Estimates for ideal, clean interfaces

ε-Ni$_3$N(0001)/orthorhombic BaAg$_2$(011) junction by estimated r2SCAN+rVV10 → work of separation per unit area 2.33 J/m2
TaN(11-20) [P-62m]/monoclinic CaGa$_4$O$_7$(100) junction by estimated r2SCAN+rVV10 (remark: this method failed a lab check: work of separation) → work of separation per unit area 1.72 J/m2
P6/mmm YCu5(10-10) on P4/nmm LaSF(101) by estimated r2SCAN+rVV10 (remark: this method failed a lab check: work of separation) → work of separation per unit area 1.43 J/m2
cubic BaO(100)/thortveitite-type In$_2$Si$_2$O$_7$(110) junction by estimated r2SCAN+rVV10 → work of separation per unit area 1.16 J/m2
SiO$_2$(001) [P4$_1$2$_1$2]/trirutile-type Bi$_2$MgO$_6$(100) junction by estimated r2SCAN+rVV10 → work of separation per unit area 2 J/m2
Im-3m Cs(111) on R-3m Bi2Se3(0001) by estimated r2SCAN+rVV10 (remark: this method failed a lab check: work of separation) → work of separation per unit area 0.72 J/m2
P63/mmc Lu(10-10) on P6/mmm HfB2(0001) by estimated r2SCAN+rVV10 → work of separation per unit area 5.55 J/m2
full-Heusler Co$_2$MnSn(100)/cubic ZrO$_2$(111) junction by estimated r2SCAN+rVV10 (remark: this method failed a lab check: work of separation) → work of separation per unit area 1.76 J/m2
Cu3Au-type VIr$_3$(110)/orthorhombic SrBi$_2$Ta$_2$O$_9$(100) junction by estimated r2SCAN+rVV10 (remark: this method failed a lab check: work of separation) → work of separation per unit area 2.74 J/m2
γ-Ca$_2$GeO$_4$(100)/wurtz-stannite AgCd$_2$GaS$_4$(110) junction by estimated r2SCAN+rVV10 → work of separation per unit area 0.65 J/m2
I4/mmm Pt2Si(101) on P-3m1 La2O3(0001) by estimated r2SCAN+rVV10 (remark: this method failed a lab check: work of separation) → work of separation per unit area 1.13 J/m2
MgCu2-type YNi$_2$(110)/tetragonal TiAl$_3$(101) junction by estimated r2SCAN+rVV10 → work of separation per unit area 3.97 J/m2
CsCl-type VTc(111)/hexagonal K$_3$P(0001) junction by estimated r2SCAN+rVV10 (remark: this method failed a lab check: work of separation) → work of separation per unit area 0.86 J/m2
TiAl3-type NbGa$_3$(001)/cubic HfB$_{12}$(100) junction by estimated r2SCAN+rVV10 → work of separation per unit area 3.4 J/m2
P4/mmm BaNb4O6(001) on Pnma GaO2H(100) by estimated r2SCAN+rVV10 (remark: this method failed a lab check: work of separation) → work of separation per unit area 1 J/m2
hexagonal Zr(0001)/face-centered cubic Au(100) junction by estimated r2SCAN+rVV10 → work of separation per unit area 4.15 J/m2